Machine-learning estimates, not calculations

Ta$_2$Te$_3$ (20-1) on a NdZn (100) substrate; ML-estimated r²SCAN+rVV10; work of separation 1.5 J/m²
ZrIr$_3$ (100) on a silver bromide (110) substrate; ML-estimated r²SCAN+rVV10 (remark: this method failed a lab check: work of separation); work of separation 1.9 J/m²
FeAl$_3$Si$_2$ (110) on a TiRe (110) substrate; ML-estimated r²SCAN+rVV10; work of separation 4.3 J/m²
AgMg(110) on ScN(001) (rock salt structure); ML-estimated r²SCAN+rVV10 (remark: this method failed its lab check); work of separation 1 J/m²
NdCd (110) on an indium (110) substrate; ML-estimated r²SCAN+rVV10; work of separation 1.6 J/m²
Nb$_3$Se$_4$ (10-10) on a nickel monosilicide (001) substrate; ML-estimated r²SCAN+rVV10; work of separation 1.9 J/m²
BaNb$_4$O$_6$ (001) on a gallium antimonide (100) substrate; ML-estimated r²SCAN+rVV10 (remark: this method failed a lab check: work of separation); work of separation 1.2 J/m²
LaNi$_2$ (100) on a holmium (10-10) substrate; ML-estimated r²SCAN+rVV10; work of separation 2.8 J/m²
P6/mmm ThIr5(10-10) on Pmmn CuTe(001); ML-estimated r²SCAN+rVV10; work of separation 2 J/m²
Immm Sr2PdO3(001) on P213 RuSi(110); ML-estimated r²SCAN+rVV10; work of separation 1 J/m²
TiRu (110) on a rubidium hexachloroplumbate (110) substrate; ML-estimated r²SCAN+rVV10 (remark: this method failed a lab check: work of separation); work of separation 2.1 J/m²
P63/mmc NbSe2(0001) on Fm-3m ErAs(100); ML-estimated r²SCAN+rVV10; work of separation 0.8 J/m²
tungsten carbide (11-20) on a disilicon dinitride oxide (010) substrate; ML-estimated r²SCAN+rVV10 (remark: this method failed a lab check: work of separation); work of separation 3.8 J/m²
VTc (110) on a KSmS$_2$ (10-14) substrate; ML-estimated r²SCAN+rVV10 (remark: this method failed a lab check: work of separation); work of separation 1.6 J/m²
Fm-3m ThSe(100) on P63/mmc Ti(10-10); ML-estimated r²SCAN+rVV10; work of separation 2.4 J/m²
magnesium oxide (100) on a PdP$_2$O$_6$ (010) substrate; ML-estimated r²SCAN+rVV10; work of separation 0.8 J/m²